A fitted model's guesses for materials that may not exist

Calculations on TbSmMn2Zn12 [P4/mmm] with ML-DFT-r2SCAN yield a rms Fermi velocity of 4.05 ×10⁵ m/s.
Calculations on intermetallic La<sub>2</sub>Pd<sub>4</sub>CuAl<sub>3</sub> [P-4m2, No. 115] with ML-DFT-r2SCAN yield a rms Fermi velocity of 4.97 ×10⁵ m/s.
Calculations on intermetallic Ca<sub>3</sub>Ag<sub>4</sub>Au<sub>4</sub> [Immm, No. 71] with ML-DFT-r2SCAN yield a rms Fermi velocity of 7.34 ×10⁵ m/s.
With ML-r²SCAN+rVV10, we obtain for Pt<sub>3</sub>Sb<sub>4</sub>Te<sub>2</sub> [P31m, No. 157] a rms Fermi velocity of 7.04 ×10⁵ m/s.
With ML-DFT-r2SCAN, we obtain for MnTcAs2 [P63/mmc] a rms Fermi velocity of 3.82 ×10⁵ m/s.
With ML-DFT-r2SCAN, we obtain for intermetallic BaTi<sub>6</sub>Rh<sub>9</sub>Au<sub>2</sub> [P-1, No. 2] a rms Fermi velocity of 2.84 ×10⁵ m/s.
Calculations on In<sub>2</sub>Ni<sub>9</sub>Ge<sub>3</sub>Pt<sub>16</sub> [I4/mmm, No. 139] with ML-DFT-r2SCAN yield a rms Fermi velocity of 2.87 ×10⁵ m/s.
Calculations on intermetallic Mg<sub>3</sub>NiAg<sub>4</sub> [I4/mmm, No. 139] with ML-DFT-r2SCAN yield a rms Fermi velocity of 8.6 ×10⁵ m/s.
With ML-DFT-r2SCAN, we obtain for intermetallic BaAg<sub>3</sub>Al<sub>3</sub> [Pmmn, No. 59] a rms Fermi velocity of 6.09 ×10⁵ m/s.
With ML-DFT-r2SCAN, we obtain for intermetallic La<sub>3</sub>Mg<sub>2</sub>Ag [P4/mmm, No. 123] a rms Fermi velocity of 3.72 ×10⁵ m/s.
With ML-DFT-r2SCAN, we obtain for intermetallic V<sub>6</sub>CoPb [R-3m, No. 166] a rms Fermi velocity of 1.79 ×10⁵ m/s.
With ML-DFT-r2SCAN, we obtain for intermetallic Y<sub>2</sub>RuMoIn [Imm2, No. 44] a rms Fermi velocity of 3.77 ×10⁵ m/s.
Calculations on intermetallic BaPd<sub>4</sub>Zn<sub>6</sub> [P-6m2, No. 187] with ML-DFT-r2SCAN yield a rms Fermi velocity of 6.72 ×10⁵ m/s.
With ML-DFT-r2SCAN, we obtain for Ca6Cu12Si9Ni2Pd [Cmmm] a rms Fermi velocity of 5.68 ×10⁵ m/s.
Calculations on intermetallic Ba<sub>2</sub>Pd<sub>4</sub>Ir<sub>3</sub> [Cmce, No. 64] with ML-DFT-r2SCAN yield a rms Fermi velocity of 2.80 ×10⁵ m/s.
Calculations on the calcium rhenium zinc germanide CaRe<sub>2</sub>Zn<sub>2</sub>Ge [P4/mmm, No. 123] with ML-DFT-r2SCAN yield a rms Fermi velocity of 4.44 ×10⁵ m/s.